Please note that all values here are machine-learned estimates of the indicated method's results, not actual calculations or measurements. Some random noise has been added.

Q: What is the surrogate r²SCAN energy of segregation (dopant at the optimal interface site minus dopant in the semiconductor) for beryllium substituting for Si at the boundary between Si(100) and a film of Li (remark: an idealized interface)? A: about -2.1 eV.
As for Au on Si(100) with a single arsenic atom replacing Si at the interface (remark: an idealized interface), the interface segregation energy (lowest-energy interface site minus semiconductor bulk site) with surrogate r²SCAN comes out at -0.7 eV.
For carbon at a site normally held by Si at an interface site in the RhGe (MnP type)/Si(100) stack (remark: an idealized interface), the surrogate r²SCAN interfacial dopant segregation energy is -0.5 eV.
For a substitutional selenium atom at the interface of Si(111) with an overlayer of LaRh3 (remark: an idealized interface), the surrogate r²SCAN interface segregation energy (lowest-energy interface site minus semiconductor bulk site) is about -2.3 eV.
